formula	functional	remark	effective gate work function φm,eff [eV]
crystalline WZrN2 on amorphous SiO2	ML-DFT-r2SCAN	a learned potential made the glass; this method failed a lab check	4.40
crystalline HfN electrode on a-ZrO2, with 4.5 interfacial O atoms per nm²	ML-DFT-r2SCAN	a learned potential made the glass; this method failed a lab check	3.67